Estimated by a model fitted to DFT

1. m-O2Zr, (W_Zr–Co_i) defect complex: ML-HSE06 (remark: shallow levels aren't counted) transition level above valence band (-1/-2) 4.89 eV
2. bixbyite In2O3 [Ia-3, cubic], (Al_In–Cd_In) defect complex: ML-estimated HSE06 binding energy (positive if they attract) (Al_In(0) + Cd_In(-1) → Al_In–Cd_In(-1)) 0.06 eV
3. monoclinic HfO2, (B_Hf–S_O) defect complex: ML-predicted HSE06 binding energy (positive if they attract) (between neutral defects) 3.03 eV
4. SiC [P63mc], Ta migration by the vacancy mechanism, 4H, on C's site, paired with a vacancy of C, charge 0: ML-predicted r2SCAN migration barrier 4.93 eV
5. alpha-Ge, (Bi_Ge–Cr_i) defect complex: ML-predicted HSE06 binding energy (positive if they attract) (Fermi level at the valence band's top) -0.26 eV
6. alpha-Al2O3, (Cu_i–Mn_i) defect complex: ML-HSE06 (remark: shallow levels aren't counted) transition level above valence band (+1/0) 6.42 eV
7. wurtzite AlN, (Co_i–H_i) defect complex: ML-HSE06 (remark: shallow levels aren't counted) transition level above valence band (+2/0) 2.63 eV
8. ordered Hf0.5Zr0.5O2 [Pc, monoclinic], (Ag_Zr–Y_Hf) defect complex, an ordered alloy: ML-estimated HSE06 binding energy (positive if they attract) (Ag_Zr(0) + Y_Hf(-1) → Ag_Zr–Y_Hf(-1)) 0.5 eV